# ML estimates for real and hypothetical materials (not first-principles results)

Calculations on the β-Al0.25In0.5Ga1.25O3/β-AlGaO3 heterojunction, coherently strained to (−201)-oriented β-Ga2O3 with an ML model of a dielectric-dependent hybrid+SOC (remark: this method failed a lab check) yield an electron barrier from β-Al0.25In0.5Ga1.25O3 into β-AlGaO3 of 0.9 eV.
Calculations on the AgTa0.25Nb0.75O3/Sr0.5Ca0.5Sn0.25Ti0.75O3 heterojunction, coherently strained to (001)-oriented KNbO3 with an ML model of a dielectric-dependent hybrid+SOC (remark: this method failed a lab check) yield an electron barrier from AgTa0.25Nb0.75O3 into Sr0.5Ca0.5Sn0.25Ti0.75O3 of 0.7 eV.
With an ML model of a dielectric-dependent hybrid+SOC, we obtain for the β-In0.25Ga1.75O3/β-Al1.25In0.5Ga0.25O3 heterojunction, coherently strained to (010)-oriented β-Al0.25Ga1.75O3 (remark: this method failed a lab check) an electron barrier from β-In0.25Ga1.75O3 into β-Al1.25In0.5Ga0.25O3 of 0.6 eV.
With an ML model of a dielectric-dependent hybrid+SOC, we obtain for the SrSn0.5Ti0.5O3/LaScO3 heterojunction, coherently strained to (001)-oriented PbTiO3 (remark: this method failed a lab check) an electron barrier from SrSn0.5Ti0.5O3 into LaScO3 of 1.3 eV.